Estimated by a model fitted to DFT

zinc-blende indium phosphide (F-43m), Mg-N pair (Mg_In–N_i) by ML-predicted DFT-HSE06 (remark: shallow levels aren't counted) → transition level above valence band (0/-1) 1.01 eV
diamond (carbon), vacancy-Cl pair (V_C–Cl_i) by estimated DFT-HSE06 (remark: shallow levels aren't counted) → transition level above valence band (+1/0) 0.92 eV
monoclinic gallium(III) oxide, Zn-K pair (Zn_Ga–K_i) by ML-predicted DFT-HSE06 (remark: shallow levels aren't counted) → transition level above valence band (+1/0) 0.58 eV
rutile tin dioxide (P42/mnm), Cd-Mg pair (Cd_Sn–Mg_Sn) by surrogate DFT-HSE06 (remark: shallow levels aren't counted) → transition level above valence band (+1/0) 0.24 eV
baddeleyite (zirconium dioxide), Li-Te pair (Li_Zr–Te_O) by ML-predicted DFT-HSE06 (remark: shallow levels aren't counted) → transition level above valence band (+3/+1) 1.62 eV
zircon (ZrSiO4), Y-Zn pair (Y_Si–Zn_Si) by surrogate DFT-HSE06 (remark: shallow levels aren't counted) → transition level above valence band (-1/-2) 1.8 eV
wurtzite gallium nitride, Mn interstitial defect neighboring a vanadium interstitial defect by ML-estimated DFT-HSE06 (remark: shallow levels aren't counted) → transition level above valence band (+4/+3) 0.82 eV
cuprite (copper(I) oxide), Ga-Si pair (Ga_Cu–Si_Cu) by ML-predicted DFT-HSE06 (remark: shallow levels aren't counted) → transition level above valence band (+1/0) 1.46 eV
zinc-blende ZnTe, O-Ti pair (O_Te–Ti_Zn) by ML-estimated DFT-HSE06 (remark: shallow levels aren't counted) → transition level above valence band (+2/+1) 0.29 eV
bixbyite indium(III) oxide, Si-Zr pair (Si_O–Zr_In) by ML-estimated DFT-HSE06 (remark: shallow levels aren't counted) → transition level above valence band (+5/+3) 1.56 eV
beta-silicon nitride, Sc-Sn pair (Sc_Si–Sn_Si) by estimated DFT-HSE06 (remark: shallow levels aren't counted) → transition level above valence band (+1/0) 0.12 eV
θ-aluminum oxide, Ga-Te pair (Ga_O–Te_O) by ML-estimated DFT-HSE06 (remark: shallow levels aren't counted) → transition level above valence band (0/-1) 4.09 eV